These calculated values have been blurred a little, so none is exact

HfZrO4 (Pc), lanthanum substituting for hafnium, an ordered alloy by approximate HSE06 → 0/-1 level relative to the VBM 0.77 eV
monoclinic ZrO2 (P21/c), fluorine substituting for oxygen paired with an oxygen vacancy by approximate HSE06 → association energy for F_O(+1) + v_O(-1) → F_O–v_O(0) 0.04 eV
alpha-Al2O3 (R-3c), complex of C at an O site and a Cu atom at an interstitial site by approximate HSE06 (remark: the host may rearrange around C_O–Cu_i(-3); the host may rearrange around Cu_i(-1); a level of C_O–Cu_i may be missing) → energy lowering upon pairing, C_O(-2) + Cu_i(-1) → C_O–Cu_i(-3) 0.93 eV
beta-Ga2O3 (C2/m), substitutional F on the O site in the first coordination shell of N on the O sublattice by approximate HSE06 → binding energy (positive if they attract) (between neutral defects) 2.09 eV
β-Si3N4, nearest-neighbor pair of a V_Si vacancy and Ti in place of one Si atom by approximate HSE06 (remark: the host may rearrange around Ti_Si–v_Si(-1); the host may rearrange around Ti_Si–v_Si(-2); Ti_Si–v_Si can rearrange into a lower defect) → energy of the -1/-2 transition above the valence band top 1.67 eV
HfO2 (Pca21), complex of the Si_Hf substitutional defect and a single O interstitial at nearest-neighbour separation by approximate HSE06 → E_B (neutral) 1.04 eV
4H-SiC (P63mc), complex of substitutional Al on the Si sublattice and substitutional Cl on the C sublattice by approximate HSE06 → binding energy with the Fermi level at mid-gap 1.58 eV
fluorite CaF2, complex of substitutional Y on the Ca sublattice and an extra, interstitial H atom by approximate HSE06 (remark: Y_Ca–H_i(+2) is lower with its parts further apart) → binding energy (positive if they attract) (Y_Ca(+1) + H_i(+1) → Y_Ca–H_i(+2)) -0.67 eV
In0.5Ga0.5As, with In and Ga in alternate (001) planes (the real alloy is mostly random), Si at a site normally held by In directly beside substitutional C on the As site by approximate HSE06 (remark: C_As–Si_In(0) can rearrange into a lower defect) → equilibrium binding energy at mid-gap 0.37 eV
wurtzite AlN, Si on Al's site next to Zr on Al's site by approximate HSE06 → ε(+2/+1) above the valence band maximum 3.58 eV
zinc-blende ZnS, vacancy of S next to a vacancy of Zn by approximate HSE06 → ε(0/-2) above the valence band maximum 2.29 eV
2H-WSe2, nearest-neighbor pair of a V_W vacancy and a Nb atom occupying a W site by approximate HSE06 (remark: at or just beyond a band edge in HSE06) → +1/0 level, VBM-referenced -0.19 eV
h-BN, Mg-on-B substitution adjacent to Mg on the B sublattice by approximate HSE06 (remark: Mg_B–Mg_B can rearrange into a lower defect) → binding energy in the neutral charge state 2.08 eV
cubic In2O3, Mg on In's site next to Ti on In's site by approximate HSE06 → binding energy (positive if they attract) (between neutral defects) 2.82 eV
rutile TiO2, single F atom replacing O as a nearest neighbour of a single Ti vacancy by approximate HSE06 (remark: sensitive to the host's soft mode; F_O–v_Ti can rearrange into a lower defect) → binding energy (positive if they attract) (F_O(+1) + v_Ti(-4) → F_O–v_Ti(-3)) 0.54 eV
HfSiO4 (I41/amd), mobile interstitial Al [+3], zircon-type by approximate r2SCAN → migration enthalpy (along [0 0 1]) 0.88 eV
fcc Au, interstitial B atom by approximate r2SCAN → diffusion barrier (in all three dimensions) 0.58 eV
silicon, Se occupying one Si site as a nearest neighbour of Sb substituting for Si by approximate HSE06 → binding energy (positive if they attract) (Sb_Si(+1) + Se_Si(0) → Sb_Si–Se_Si(+1)) 0.43 eV
MgO (Fm-3m), fluorine replacing an oxygen atom by approximate HSE06 (remark: at or just beyond a band edge in HSE06) → depth of the +1/-1 level below the CBM -0.15 eV
bixbyite Y2O3, N_O-H_i pair by approximate HSE06 → binding energy of the 0 complex 1.73 eV
zinc-blende GaSb, Si atom occupying a Sb site next to Si in place of one Sb atom by approximate HSE06 → complex binding energy for total charge -2 -0.43 eV
alpha-quartz SiO2 (P3221), complex of one Li atom in an interstitial position and Ge occupying one Si site at nearest-neighbour separation by approximate HSE06 → E(+1/-1) − E_VBM 5.07 eV
2H-MoS2, Nb on the Mo site beside F in place of one S atom by approximate HSE06 → E_B (neutral) 0.9 eV
A-La2O3, substitutional Zr on the La site directly beside one Si atom in place of a host La atom by approximate HSE06 (remark: the host may rearrange around Si_La–Zr_La(+3)) → binding energy (positive if they attract) (Si_La(+1) + Zr_La(+1) + h⁺ → Si_La–Zr_La(+3)) 0.58 eV